Estimated by a model fitted to DFT

zircon-type HfSiO4, Zr_Si substitutional defect as a nearest neighbour of the Sn-on-Si substitution by ML-estimated HSE06 -> binding energy (attraction positive) for Sn_Si(+1) + Zr_Si(+1) → Sn_Si–Zr_Si(+2) -0.07 eV